Machine-learning estimates, not calculations

- wurtzite GaN [P63mc], C on Ga's site next to Ca on Ga's site: ML-DFT-HSE06 binding energy (positive if they attract) (Fermi level at the valence band's top) 1.33 eV
- ZnTe, substitutional Lu impurity at the Zn site paired with a vanadium interstitial defect: estimated DFT-HSE06 binding energy (positive if they attract) (Lu_Zn(+1) + vanadium_i(+2) → Lu_Zn–vanadium_i(+3)) -0.44 eV
- 2H-MoS2 [P6_3/mmc, No. 194], substitutional Lu impurity at the Mo site paired with a vacancy on the Mo sublattice: ML-DFT-HSE06 binding energy (positive if they attract) (Lu_Mo(-1) + v_Mo(-2) → Lu_Mo–v_Mo(-3)) 0.19 eV
- alpha-SnO [P4/nmm, No. 129], substitutional Na impurity at the Sn site paired with a Cl interstitial defect: ML-estimated DFT-HSE06 binding energy (positive if they attract) (between neutral defects) 1.43 eV